ML estimates for known or invented materials:

When HfTaMoRu$_2$Se$_7$ (P$\bar{6}$m2) is calculated with ML-DFT-HSE06, the predicted band gap is 0.00 eV.